A fitted model's guesses for possibly hypothetical materials (not simulated directly):

1. cubic BaS(100) deposited on hexagonal GaN(11-20): ML-r2SCAN+rVV10 with HSE06 band edges valence band offset ΔE_v (positive if lower in the substrate) -0.1 eV
2. cubic PbS(110) deposited on hexagonal GaS(0001): ML-r2SCAN+rVV10 with HSE06 band edges valence band offset ΔE_v (positive if lower in the substrate) 1.5 eV
3. Pnnm OsP2(101) on I4/mmm Ba2ZrS4(001): ML-r2SCAN+rVV10 with HSE06 band edges valence band offset ΔE_v (positive if lower in the substrate) 1.4 eV
4. orthorhombic Zn2SnO4(101) [spinel (111)] deposited on monoclinic As2Te3(001): ML-r2SCAN+rVV10 with HSE06 band edges valence band offset ΔE_v (positive if lower in the substrate) -1.8 eV